Surrogate-model predictions

According to ML-predicted r2SCAN+rVV10, α-Al(100) deposited on trigonal La2O2Se(0001) (remark: this method failed a lab check: work of separation) has a work of separation of 0.96 J m⁻².
At the ML-predicted r2SCAN+rVV10 level, tetragonal TiAl(101) deposited on cubic ZrRu(100) shows a work of separation of 4.64 J m⁻².
According to ML-predicted r2SCAN+rVV10, Rh(111) bonded to Sr-terminated cubic perovskite-structured SrMoO3(001) (remark: this method has passed no lab check, and failed one on pairs that react) has a work of separation of 1.59 J m⁻².
According to ML-predicted r2SCAN+rVV10, R-3m CdCl2(0001) on Pnma SrIn2O4(100) has a work of separation of 0.34 J m⁻².
At the ML-predicted r2SCAN+rVV10 level, tetragonal SrO2(001) deposited on tetragonal Zr3GeO8(001) shows a work of separation of 1.04 J m⁻².
At the ML-predicted r2SCAN+rVV10 level, hexagonal Nb3Se4(10-10) deposited on trigonal GeO2(01-11) (remark: this method failed a lab check: work of separation) shows a work of separation of 1.85 J m⁻².
According to ML-predicted r2SCAN+rVV10, α-BaCu2S2(001) deposited on cubic CdTe(111)B has a work of separation of 0.8 J m⁻².
At the ML-predicted r2SCAN+rVV10 level, orthorhombic Y3GaO6(110) deposited on trigonal SrMg2N2(10-11) shows a work of separation of 1.25 J m⁻².
According to ML-predicted r2SCAN+rVV10, antifluorite Rh2P(111) deposited on hexagonal LaGa2(0001) has a work of separation of 2.68 J m⁻².
At the ML-predicted r2SCAN+rVV10 level, Li(110) bonded to fluorite-structured NiSi2(111) (remark: this method has passed no lab check, and failed one on pairs that react) shows a work of separation of 2.22 J m⁻².
According to ML-predicted r2SCAN+rVV10, tetragonal W5Si3(100) deposited on orthorhombic TiSi(001) has a work of separation of 2.56 J m⁻².
At the ML-predicted r2SCAN+rVV10 level, tetragonal TaP(001) deposited on tetragonal BaTiO3(110) (remark: this method failed a lab check: work of separation) shows a work of separation of 2.47 J m⁻².
At the ML-predicted r2SCAN+rVV10 level, cubic HfRu(100) deposited on emplectite BiCuS2(001) (remark: this method failed a lab check: work of separation) shows a work of separation of 3.43 J m⁻².
According to ML-predicted r2SCAN+rVV10, P63/mmc Ti3SiC2(0001) on Fm-3m LaMg3(110) has a work of separation of 2.79 J m⁻².
According to ML-predicted r2SCAN+rVV10, tetragonal WSi2(110) deposited on CsCl-type TmTl(111) has a work of separation of 2.64 J m⁻².
According to ML-predicted r2SCAN+rVV10, P6/mmm SrAg5(0001) on Pm-3m YbPd(110) has a work of separation of 2.09 J m⁻².
According to ML-predicted r2SCAN+rVV10, Im-3m Ta(100) on R3c ZnSnO3(11-20) (remark: this method failed a lab check: work of separation) has a work of separation of 3.88 J m⁻².
According to ML-predicted r2SCAN+rVV10, cubic AlAs(110) deposited on cubic Ca3SnO(110) has a work of separation of 0.84 J m⁻².
According to ML-predicted r2SCAN+rVV10, tetragonal CoPt(100) deposited on hexagonal VP(10-10) has a work of separation of 3.32 J m⁻².
At the ML-predicted r2SCAN+rVV10 level, Zn(0001) bonded to α-MoB-structured WB(112) (remark: this method has passed no lab check, and failed one on pairs that react) shows a work of separation of 2.19 J m⁻².
At the ML-predicted r2SCAN+rVV10 level, AuCu3-type TmIn3(100) deposited on cubic SrZrO3(100) (remark: this method failed a lab check: work of separation) shows a work of separation of 1.27 J m⁻².
According to ML-predicted r2SCAN+rVV10, orthorhombic BaPd(111) deposited on hexagonal HfB2(11-20) has a work of separation of 2.41 J m⁻².
At the ML-predicted r2SCAN+rVV10 level, antifluorite Na2Te(110) deposited on cubic RbI(100) shows a work of separation of 0.22 J m⁻².
According to ML-predicted r2SCAN+rVV10, hexagonal NiSb(0001) deposited on hexagonal Tc(0001) has a work of separation of 3.6 J m⁻².
At the ML-predicted r2SCAN+rVV10 level, rhombohedral InSe(0001) deposited on tetragonal PtS(100) shows a work of separation of 0.64 J m⁻².
At the ML-predicted r2SCAN+rVV10 level, cubic Nb3Pt(100) deposited on B2 TbMg(110) shows a work of separation of 2.97 J m⁻².
At the ML-predicted r2SCAN+rVV10 level, cementite-type Cr3C(011) deposited on orthorhombic PtSi(101) shows a work of separation of 3.89 J m⁻².
At the ML-predicted r2SCAN+rVV10 level, R-3 ZnTiO3(0001) on Pnma SnS(100) shows a work of separation of 0.61 J m⁻².
According to ML-predicted r2SCAN+rVV10, hexagonal BeO(10-10) deposited on cubic AlP(110) has a work of separation of 0.43 J m⁻².
According to ML-predicted r2SCAN+rVV10, tetragonal NbPd3(001) deposited on cubic PbTiO3(100) (remark: this method failed a lab check: work of separation) has a work of separation of 2.78 J m⁻².
At the ML-predicted r2SCAN+rVV10 level, R-3m Ba3P2O8(0001) on R-3 NaBiO3(0001) shows a work of separation of 1.04 J m⁻².
At the ML-predicted r2SCAN+rVV10 level, Cmcm YGe3(010) on P63/mmc Pt2Si3(10-10) shows a work of separation of 2.52 J m⁻².